Estimates for ideal, clean interfaces

{"compound": "BaAg₅(0001)/SrIn₂O₄(100)", "method": "ML-predicted r2SCAN+rVV10", "remark": "this method failed a lab check: work of separation", "work of separation W_sep [J m-2]": 2.08}
{"compound": "In(110)/Zr₂Ni(101)", "method": "ML-predicted r2SCAN+rVV10", "work of separation W_sep [J m-2]": 2.63}
{"compound": "Pm-3m ScPt(110) on Im-3m Nb(110)", "method": "ML-predicted r2SCAN+rVV10", "work of separation W_sep [J m-2]": 3.66}
{"compound": "Pm-3m NiAl(111) on I4/m Nb5Se4(110)", "method": "ML-predicted r2SCAN+rVV10", "work of separation W_sep [J m-2]": 1.9}
{"compound": "Cmcm YGe(010) on P63/mmc Pt2B(0001)", "method": "ML-predicted r2SCAN+rVV10", "work of separation W_sep [J m-2]": 3.19}
{"compound": "I-42d CuBS2(110) on I-42d SiO2(101)", "method": "ML-predicted r2SCAN+rVV10", "work of separation W_sep [J m-2]": 1.2}
{"compound": "NiSb(0001)/GaP(111)B", "method": "ML-predicted r2SCAN+rVV10", "remark": "this method failed a lab check: work of separation", "work of separation W_sep [J m-2]": 3.11}
{"compound": "Co₂MnSi(111)/Pb₃O₄(110)", "method": "ML-predicted r2SCAN+rVV10", "remark": "this method failed a lab check: work of separation", "work of separation W_sep [J m-2]": 1.97}
{"compound": "TiIr₃(110)/Y₂Si₂O₇(110)", "method": "ML-predicted r2SCAN+rVV10", "remark": "this method failed a lab check: work of separation", "work of separation W_sep [J m-2]": 1.41}
{"compound": "In(101) on LaInO3(010) (orthorhombic perovskite structure)", "method": "ML-predicted r2SCAN+rVV10", "remark": "this method failed a lab check: a work of adhesion's change between two substrates", "work of separation W_sep [J m-2]": 1.96}
{"compound": "V₂MoO₈(010)/ZnAs₂(100)", "method": "ML-predicted r2SCAN+rVV10", "work of separation W_sep [J m-2]": 0.75}
{"compound": "La(001) on MoO2(010) (tugarinovite structure)", "method": "ML-predicted r2SCAN+rVV10", "remark": "this method has passed no lab check, and failed one on pairs that react", "work of separation W_sep [J m-2]": 2.97}